Output of a DFT surrogate for real and hypothetical materials:

When CaNb2O6 [No. 164] is calculated with ML-HSE06, the static dielectric constant is 21.3. We ran ML-HSE06 on C5H6OS2 [No. 14] and found that its static dielectric constant is 4.00. When Cd3Ga4O9 [No. 35] is calculated with ML-r2SCAN0, the static dielectric constant is 9.3. We ran ML-r2SCAN and r2SCAN+rVV10 on PdC4ONH7Cl [No. 12] and found that its static dielectric constant is 4.09. When CaNiO2 [No. 152] is calculated with ML-r2SCAN+U and HSE06, the static dielectric constant is 11.9. We ran ML-r²SCAN on Sr3AgBiO6 [No. 167] and found that its static dielectric constant is 14.9. When BiCu7O12 [No. 204] is calculated with ML-r2SCAN+U, with PBEsol+U's ε∞, the static dielectric constant is 66. When LiAlGeSe4 [No. 7] is calculated with ML-r2SCAN and r2SCAN+rVV10, the static dielectric constant is 7.8. When Na3Al2CrCu3O10 [No. 4] is calculated with ML-r2SCAN+U, the static dielectric constant is 8.6. When Ba7Ti(BO3)6 [R-3] is calculated with ML-r²SCAN, the static dielectric constant is 13.5. When Ac2BiSb3O12 [No. 9] is calculated with ML-r²SCAN, the static dielectric constant is 19.8. We ran ML-r2SCAN0 on ordered Hf1.5Zr0.5GeO6 [No. 141] and found that its static dielectric constant is 16.6. We ran ML-r²SCAN on YRhTeO6 [No. 163] and found that its static dielectric constant is 12.0. We ran ML-HSE06+D3 on RhPoCl [No. 160] and found that its static dielectric constant is 15.4. When Bi2InO4F [No. 12] is calculated with ML-r2SCAN and HSE06, the static dielectric constant is 32.9. We ran ML-r2SCANh on MgGeAsP [No. 9] and found that its static dielectric constant is 10.8. We ran ML-r²SCAN on CuMgAuO4 [No. 87] and found that its static dielectric constant is 12.4. When Na12MgBe2Ge6Se18 [C2] is calculated with ML-r2SCAN and r2SCAN+rVV10, the static dielectric constant is 9.9. When NiSb2F12 [No. 85] is calculated with ML-r2SCAN+rVV10 and HSE06, the static dielectric constant is 4.59. We ran ML-r2SCAN and r2SCAN+rVV10 on Gd3Sc2P5Se5S15 [No. 140] and found that its static dielectric constant is 10.1. We ran ML-r²SCAN on Th3ZrH8SeS3 [C2/c] and found that its static dielectric constant is 21.0. We ran ML-r2SCANh on BaRaAl2O5 [No. 53] and found that its static dielectric constant is 13.7. When BiRuIrTeSe2 [No. 7] is calculated with ML-r²SCAN, the static dielectric constant is 28.9. We ran ML-r2SCAN and r2SCAN+rVV10 on ordered Mg0.75Zn0.25Te [No. 2] and found that its static dielectric constant is 8.2.